Throughout this document, values are a machine-learned model's estimates of what the named functional would produce, not calculations or measurements. Some random noise has been added.

As for the Ni3Ge/SiGe(001) heterointerface hosting Mg substituting for Si (remark: an idealized interface), the dopant segregation energy with ML-predicted r2SCAN comes out at about -1.8 eV.
Property: interfacial work of separation; system: the interface between Ag(111) and W5Si3-type Mo5Si3(101) containing Cl at a coverage of 0.80 ML (remark: this method has passed no lab check, and failed one on pairs that react); ML-predicted r2SCAN+rVV10 value: 1.1 J/m2.
The table lists the ML-predicted r2SCAN interface segregation energy for an extra N atom between lattice sites at the interface of Si(111) with an overlayer of CaAl2 (remark: an idealized interface) as -3.17 eV.
If ML-predicted r2SCAN+rVV10 is used for the Bi(0001)/zircon-type ZrSiO4(101) boundary decorated with C impurities at 1.1e15 cm⁻² (remark: this method failed a lab check: a work of adhesion's change between two substrates), the resulting work of separation is 0.6 J/m2.
In the ML-predicted r2SCAN+rVV10 description of a film of Pd(001) on VB(101) (CrB structure) with 3/4 ML of Cl at the interface (remark: this method has passed no lab check, and failed one on pairs that react), the separation energy per unit area (after relaxation, impurity kept on the side that minimizes the energy) is 0.82 J/m².
Going by ML-predicted r2SCAN+rVV10, the work of adhesion (energy per area to part the interface into relaxed surfaces, leaving the impurity where the energy is lower) for the NiAl(110)/ζ-Fe2N-type Mo2C(111) interface after the addition of 6.1 Zr atoms per square nanometre (remark: this method has passed no lab check, and failed one on pairs that react) should be 3.15 J/m2.
The table lists the ML-predicted r2SCAN dopant segregation energy for Te substituting for Si at the interface that Si(110) forms with Sc2Pt (relaxed from COD 2106085) (remark: an idealized interface) as -2.46 eV.
The sequential binding energy (energy with which the preformed neutral cluster holds one further neutral interstitial) obtained with ML-predicted HSE06 for an extra N atom between lattice sites attached to a vacancy decorated with two Te on adjacent substitutional sites in Ge (Fd-3m) is 2.3 eV.
